C14H15BrN2O (space group P-1) | ML-r²SCAN+rVV10 | effective mass (holes): 8.5 m0
Ba5Bi2O12S2 (space group Pm) | ML-DFT (r2SCAN) | effective mass (holes): 1.34 m0
WSc8N10(110) slab (space group C2/m), from the bulk band edges | ML-DFT (r2SCAN) | ionization energy: 4.00 eV
HgZn2S3 (space group Fdd2), Pm on Zn's site | ML-hybrid DFT (HSE06) (remark: further charges may be stable; 4f levels left out) | (+1/0) CTL above the VBM: 2.08 eV
PdCu2Na3I9 (space group P-31m) | ML-r²SCAN+rVV10 | estimated Eg: 0.15 eV
Sn2Ta3 (space group R-3c) | ML-DFT (r2SCAN) | Drude plasma frequency: 2.88 eV
ScLa3O6(111) slab (space group P-4m2), from the bulk band edges | ML-r²SCAN+U | ionization energy: 5.43 eV
CoLa2Sr(10-14) slab (space group R-3m) | ML-DFT (r2SCAN) | surface energy σ: 0.50 J m-2